None of the values below was calculated or measured; each is a machine-learned estimate of what the named method would yield. Some random noise has been added.

The ML-estimated HSE06 number for the pair binding strength (energy by which the neutral pair lies below its separate neutral constituents) of the nearest-neighbour configuration of substitutional Si on the As site and substitutional W on the Al site in zinc-blende AlAs is about 0.8 eV.
According to ML-estimated r2SCAN, the minimum segregation energy (interface minus semiconductor interior, at the most favourable site) for the Cl_i defect at the interface that Ge(001) forms with Ti3Cu4 (relaxed from COD 1525233) (remark: an idealized interface) equals -2.8 eV.
For the impurity-modified work of separation of the interface between Cu(111) and TiO2-ended SrTiO3(001) (cubic perovskite structure) containing H at a coverage of 1/2 ML (remark: not checked against measurements), ML-estimated r2SCAN yields 0.57 J/m2.
If you need the binding energy (energy released when two neutral defects form a neutral pair) for the first-neighbour pair formed by substitutional Se on the Ge site and a single Sn atom replacing Ge in Ge, ML-estimated HSE06 gives 0.6 eV.
Within the ML-estimated r2SCAN approximation, the energy of segregation (dopant at the optimal interface site minus dopant in the semiconductor) for B at a site normally held by Si at the interface between Y2C (relaxed from COD 1531888) and Si(001) (remark: an idealized interface) takes the value -1.2 eV.
Property: defect-defect binding energy; system: a complex of Zr at an interstitial site and a single Ga atom replacing In at nearest-neighbour separation in zinc-blende InP (remark: all defects neutral); ML-estimated HSE06 value: about 0.44 eV.
The pairwise binding energy for Cl on the As sublattice in the first coordination shell of Ag substituting for Ga in GaAs (F-43m) (remark: all defects neutral), according to ML-estimated HSE06, is 2.40 eV.
Next is a substitutional Te atom at the buried interface of Ni3Si-covered Ge(110) (remark: an idealized interface), where ML-estimated r2SCAN puts the segregation energy per dopant atom at -2.51 eV.
For reference, the ML-estimated HSE06 neutral binding energy (referenced to the two isolated neutral defects, positive if pairing is favoured) for the first-neighbour pair formed by Sb substituting for Se and S occupying one Se site in monolayer WSe2 is 0.5 eV.
Within the ML-estimated HSE06 approximation, the pair binding energy (neutral charge states, negative if unbound) for Fe at an interstitial site and a single N atom replacing O on neighbouring sites in bixbyite In2O3 takes the value about 2.4 eV.
The short answer is that the ML-estimated HSE06 binding energy for the F_As substitutional defect as a nearest neighbour of the W_i defect in zinc-blende AlAs (remark: all defects neutral) is 1.6 eV.
Here the interstitial trapping energy for the S interstitial attached to the InV cluster in Si (Fd-3m) (remark: all defects neutral) is given by ML-estimated HSE06 as 5.08 eV.
What does ML-estimated HSE06 give for the defect-pair binding energy (all species neutral, positive for attraction) of the nearest-neighbour pair of a single Li interstitial and a single Al atom replacing Ga in In0.5Ga0.5As, with In and Ga in alternate (001) planes (the real alloy is mostly random)? 0.23 eV.
